Estimated by a model fitted to DFT

Crystal  Space group  Case  Method  Remark  Result
zinc-blende SiGe  F4̄3m, no. 216  interstitial C atom adjacent to a Ga atom occupying a Ge lattice site, an ordered alloy  estimated DFT-HSE06  -  E_bind (positive means attraction) for (Ga_Ge–Cᵢ) (q = -1) from Ga_Ge (q = -1) + Cᵢ (q = 0) 0.38 eV
wurtzite beryllium oxide  -  interstitial H atom adjacent to an As atom occupying a Be lattice site  surrogate DFT-HSE06  -  E_bind (positive means attraction) for (As_Be–Hᵢ) (q = -2) from As_Be (q = -1) + Hᵢ (q = -1) 0.65 eV
HfO2  P21/c  P migration by the vacancy mechanism, monoclinic, on O's site, paired with a vacancy of O, charge -1  surrogate DFT-HSE06  -  migration barrier 3.23 eV
2H-aluminum nitride  -  Mn atom occupying an Al lattice site adjacent to a Mn atom occupying an Al lattice site  ML-estimated DFT-HSE06  shallow levels aren't counted  (0/−) CTL above the VBM 2.37 eV
silicon-I  -  substitutional P adjacent to substitutional O  surrogate DFT-HSE06  -  E_bind (positive means attraction) for Fermi energy at the valence band edge 0.43 eV
beta-silicon carbide  -  interstitial Fe atom adjacent to a Mg atom occupying a Si lattice site  ML-DFT-HSE06  shallow levels aren't counted  (2+/+) CTL below the CBM 1.87 eV
HfZrO4  Pc  K on Hf's site next to Zr on Hf's site, an ordered alloy  ML-DFT-HSE06  -  E_bind (positive means attraction) for (K_Hf–Zr_Hf) (q = +1) from K_Hf (q = +1) + Zr_Hf (q = 0) 0.11 eV
hexagonal lanthanum oxide  -  Ge atom occupying a La lattice site adjacent to an As atom occupying a La lattice site  surrogate DFT-HSE06  -  E_bind (positive means attraction) for Fermi energy at mid-gap 0.57 eV